Surrogate-model predictions

ML-estimated r²SCAN+rVV10 run on P2/c ZnWO4(010) on P63/mmc BaNiO3(11-20) finished: interfacial work of separation = 1.1 J/m^2